{"compound": "BaSn0.25Ti0.75O3/La0.5Y0.5Sc0.75In0.25O3 on SrTiO3(001)", "method": "an ML model of a dielectric-dependent hybrid+SOC", "remark": "this method failed a lab check", "conduction band discontinuity ΔEc (positive if higher in La0.5Y0.5Sc0.75In0.25O3) [eV]": 3.1}
{"compound": "interface of β-Ga2O3 with β-Al0.25In0.5Ga1.25O3, strained to β-Al0.25Ga1.75O3 (−201)", "method": "an ML model of a dielectric-dependent hybrid+SOC", "remark": "this method failed a lab check", "conduction band discontinuity ΔEc (positive if higher in β-Al0.25In0.5Ga1.25O3) [eV]": -0.1}
{"compound": "β-Al0.25In0.25Ga1.5O3/β-Al1.5In0.5O3 on β-Al0.75Ga1.25O3(−201)", "method": "an ML model of a dielectric-dependent hybrid+SOC", "remark": "this method failed a lab check", "conduction band discontinuity ΔEc (positive if higher in β-Al1.5In0.5O3) [eV]": 0.9}
{"compound": "interface of Ba0.5Sr0.5Hf0.25Sn0.75O3 with SrSnO3, strained to KNbO3 (001)", "method": "an ML model of a dielectric-dependent hybrid+SOC", "remark": "this method failed a lab check", "conduction band discontinuity ΔEc (positive if higher in SrSnO3) [eV]": -0.8}
{"compound": "β-Al0.75In0.5Ga0.75O3/β-Al0.25In0.25Ga1.5O3 on β-Ga2O3(−201)", "method": "an ML model of a dielectric-dependent hybrid+SOC", "remark": "this method failed a lab check", "conduction band discontinuity ΔEc (positive if higher in β-Al0.25In0.25Ga1.5O3) [eV]": -0.1}
{"compound": "interface of KNbO3 with SrZrO3, strained to SrTiO3 (001)", "method": "an ML model of a dielectric-dependent hybrid+SOC", "remark": "this method failed a lab check", "conduction band discontinuity ΔEc (positive if higher in SrZrO3) [eV]": 2.6}
{"compound": "interface of LaGaO3 with LaAl0.5Lu0.5O3, strained to Ba0.5Sr0.5TiO3 (001)", "method": "an ML model of a dielectric-dependent hybrid+SOC", "remark": "this method failed a lab check", "conduction band discontinuity ΔEc (positive if higher in LaAl0.5Lu0.5O3) [eV]": 1.2}
{"compound": "interface of β-Al0.25Ga1.75O3 with β-Ga2O3, strained to β-Ga2O3 (−201)", "method": "an ML model of a dielectric-dependent hybrid+SOC", "remark": "this method failed a lab check", "conduction band discontinuity ΔEc (positive if higher in β-Ga2O3) [eV]": -0.2}
{"compound": "interface of β-AlIn0.25Ga0.75O3 with β-Al0.5In0.25Ga1.25O3, strained to β-Al0.75In0.5Ga0.75O3 (001)", "method": "an ML model of a dielectric-dependent hybrid+SOC", "remark": "this method failed a lab check", "conduction band discontinuity ΔEc (positive if higher in β-Al0.5In0.25Ga1.25O3) [eV]": -0.3}
{"compound": "interface of LaGaO3 with Sr0.5Ca0.5Sn0.75Ge0.25O3, strained to GdScO3 (001)", "method": "an ML model of a dielectric-dependent hybrid+SOC", "remark": "this method failed a lab check", "conduction band discontinuity ΔEc (positive if higher in Sr0.5Ca0.5Sn0.75Ge0.25O3) [eV]": -1.8}
{"compound": "interface of BiGaO3 with PbHf0.25Ge0.75O3, strained to SrTiO3 (001)", "method": "an ML model of a dielectric-dependent hybrid+SOC", "remark": "this method failed a lab check", "conduction band discontinuity ΔEc (positive if higher in PbHf0.25Ge0.75O3) [eV]": -0.2}
{"compound": "interface of KNb0.5Sb0.5O3 with La0.5Bi0.5LuO3, strained to La0.5Bi0.5LuO3 (001)", "method": "an ML model of a dielectric-dependent hybrid+SOC", "remark": "this method failed a lab check", "conduction band discontinuity ΔEc (positive if higher in La0.5Bi0.5LuO3) [eV]": 1.0}
{"compound": "interface of β-AlIn0.25Ga0.75O3 with β-Al1.25In0.25Ga0.5O3, strained to β-Ga2O3 (010)", "method": "an ML model of a dielectric-dependent hybrid+SOC", "remark": "this method failed a lab check", "conduction band discontinuity ΔEc (positive if higher in β-Al1.25In0.25Ga0.5O3) [eV]": 0.1}
{"compound": "interface of β-AlGaO3 with β-Al0.25In0.25Ga1.5O3, strained to β-Al0.5Ga1.5O3 (001)", "method": "an ML model of a dielectric-dependent hybrid+SOC", "remark": "this method failed a lab check", "conduction band discontinuity ΔEc (positive if higher in β-Al0.25In0.25Ga1.5O3) [eV]": -1.0}
{"compound": "interface of SrSn0.75Ge0.25O3 with NaSbO3, strained to SrTiO3 (001)", "method": "an ML model of a dielectric-dependent hybrid+SOC", "remark": "this method failed a lab check", "conduction band discontinuity ΔEc (positive if higher in NaSbO3) [eV]": -1.2}
{"compound": "PbSnO3/Ca0.5Pb0.5HfO3 on LaScO3(001)", "method": "an ML model of a dielectric-dependent hybrid+SOC", "remark": "this method failed a lab check", "conduction band discontinuity ΔEc (positive if higher in Ca0.5Pb0.5HfO3) [eV]": 1.9}
{"compound": "interface of BaSnO3 with La0.5Y0.5ScO3, strained to PrScO3 (001)", "method": "an ML model of a dielectric-dependent hybrid+SOC", "remark": "this method failed a lab check", "conduction band discontinuity ΔEc (positive if higher in La0.5Y0.5ScO3) [eV]": 3.4}
{"compound": "interface of β-Al0.5Ga1.5O3 with β-Al0.5In0.25Ga1.25O3, strained to β-Al0.5In0.25Ga1.25O3 (001)", "method": "an ML model of a dielectric-dependent hybrid+SOC", "remark": "this method failed a lab check", "conduction band discontinuity ΔEc (positive if higher in β-Al0.5In0.25Ga1.25O3) [eV]": -0.2}
{"compound": "interface of β-Al0.75In0.25GaO3 with β-Al1.25In0.5Ga0.25O3, strained to β-Al0.75Ga1.25O3 (001)", "method": "an ML model of a dielectric-dependent hybrid+SOC", "remark": "this method failed a lab check", "conduction band discontinuity ΔEc (positive if higher in β-Al1.25In0.5Ga0.25O3) [eV]": 0.0}
{"compound": "interface of Ba0.5Ca0.5HfO3 with CaZr0.5Ge0.5O3, strained to NdGaO3 (001)", "method": "an ML model of a dielectric-dependent hybrid+SOC", "remark": "this method failed a lab check", "conduction band discontinuity ΔEc (positive if higher in CaZr0.5Ge0.5O3) [eV]": 0.6}
{"compound": "interface of LaAl0.5Sc0.5O3 with La0.5Y0.5ScO3, strained to LaInO3 (001)", "method": "an ML model of a dielectric-dependent hybrid+SOC", "remark": "this method failed a lab check", "conduction band discontinuity ΔEc (positive if higher in La0.5Y0.5ScO3) [eV]": 0.0}
{"compound": "interface of PbHf0.75Sn0.25O3 with BiScO3, strained to BiSc0.25Lu0.75O3 (001)", "method": "an ML model of a dielectric-dependent hybrid+SOC", "remark": "this method failed a lab check", "conduction band discontinuity ΔEc (positive if higher in BiScO3) [eV]": 0.0}
{"compound": "interface of SrZr0.5Ti0.5O3 with K0.5Ag0.5TaO3, strained to K0.5Ag0.5NbO3 (001)", "method": "an ML model of a dielectric-dependent hybrid+SOC", "remark": "this method failed a lab check", "conduction band discontinuity ΔEc (positive if higher in K0.5Ag0.5TaO3) [eV]": -0.7}
{"compound": "interface of NaSbO3 with BiGa0.25Sc0.75O3, strained to GdScO3 (001)", "method": "an ML model of a dielectric-dependent hybrid+SOC", "remark": "this method failed a lab check", "conduction band discontinuity ΔEc (positive if higher in BiGa0.25Sc0.75O3) [eV]": 2.0}
{"compound": "interface of Ba0.5Sr0.5Zr0.25Sn0.75O3 with YSc0.5Lu0.5O3, strained to KTaO3 (001)", "method": "an ML model of a dielectric-dependent hybrid+SOC", "remark": "this method failed a lab check", "conduction band discontinuity ΔEc (positive if higher in YSc0.5Lu0.5O3) [eV]": 2.4}
{"compound": "interface of PbZr0.75Ti0.25O3 with SrZr0.25Hf0.75O3, strained to PbSnO3 (001)", "method": "an ML model of a dielectric-dependent hybrid+SOC", "remark": "this method failed a lab check", "conduction band discontinuity ΔEc (positive if higher in SrZr0.25Hf0.75O3) [eV]": 1.7}
{"compound": "interface of La0.5Bi0.5ScO3 with CaZrO3, strained to SrTiO3 (001)", "method": "an ML model of a dielectric-dependent hybrid+SOC", "remark": "this method failed a lab check", "conduction band discontinuity ΔEc (positive if higher in CaZrO3) [eV]": 1.2}
{"compound": "interface of β-Al0.5In0.25Ga1.25O3 with β-AlIn0.25Ga0.75O3, strained to β-Al0.25Ga1.75O3 (−201)", "method": "an ML model of a dielectric-dependent hybrid+SOC", "remark": "this method failed a lab check", "conduction band discontinuity ΔEc (positive if higher in β-AlIn0.25Ga0.75O3) [eV]": 0.4}
{"compound": "interface of Sr0.5Pb0.5SnO3 with La0.5Bi0.5InO3, strained to KNb0.25Sb0.75O3 (001)", "method": "an ML model of a dielectric-dependent hybrid+SOC", "remark": "this method failed a lab check", "conduction band discontinuity ΔEc (positive if higher in La0.5Bi0.5InO3) [eV]": 1.0}
{"compound": "β-Al0.5Ga1.5O3/β-Al0.75In0.5Ga0.75O3 on β-Al0.25Ga1.75O3(001)", "method": "an ML model of a dielectric-dependent hybrid+SOC", "remark": "this method failed a lab check", "conduction band discontinuity ΔEc (positive if higher in β-Al0.75In0.5Ga0.75O3) [eV]": -0.4}
{"compound": "interface of K0.5Na0.5TaO3 with KTaO3, strained to SrTiO3 (001)", "method": "an ML model of a dielectric-dependent hybrid+SOC", "remark": "this method failed a lab check", "conduction band discontinuity ΔEc (positive if higher in KTaO3) [eV]": -0.2}
{"compound": "PbTi0.25Ge0.75O3/NaTa0.5Sb0.5O3 on NaTa0.5Sb0.5O3(001)", "method": "an ML model of a dielectric-dependent hybrid+SOC", "remark": "this method failed a lab check", "conduction band discontinuity ΔEc (positive if higher in NaTa0.5Sb0.5O3) [eV]": 1.1}